formula & symmetry & system & method & diffusion barrier [eV] \\
\hline
yttrium sulfide (Y2S3) & Fddd & Y_i diffusion, ion charge: 3, path: the easiest & ML-HSE06 on a learned potential's paths & 2.19 \\